Estimated by a model fitted to DFT

the cubic YPd3(110)/hexagonal ZnO(11-20) interface was studied in estimated r2SCAN+rVV10 (remark: this method failed a lab check: work of separation), where its work of separation equals 1.97 J/m^2.
Ag(001) on top of scheelite-type CaWO4(001) was studied in estimated r2SCAN+rVV10 (remark: this method failed a lab check: a work of adhesion's change between two substrates), where its work of separation equals 0.5 J/m^2.
Within estimated r2SCAN+rVV10, P63/mmc Lu(0001) on Cmce Ga(111) is found to have a work of separation of 2.93 J/m^2.
Within estimated r2SCAN+rVV10, the hexagonal NbAu2(10-11)/trigonal BiPO4(10-10) interface (remark: this method failed a lab check: work of separation) is found to have a work of separation of 1.26 J/m^2.
the body-centered cubic Na(110)/hexagonal BaAg5(11-21) interface was studied in estimated r2SCAN+rVV10, where its work of separation equals 0.96 J/m^2.
Within estimated r2SCAN+rVV10, Fm-3m Rh(111) on P-4m2 HgCdTe2(100) [zincblende (110)] (remark: this method failed a lab check: work of separation) is found to have a work of separation of 1.81 J/m^2.
Within estimated r2SCAN+rVV10, P213 PdGa(100) on F-43m GaAs(100) (remark: this method failed a lab check: work of separation) is found to have a work of separation of 1.35 J/m^2.
the B1 ThSe(100)/413 MAX phase AlTi4N3(0001) interface was studied in estimated r2SCAN+rVV10, where its work of separation equals 2.43 J/m^2.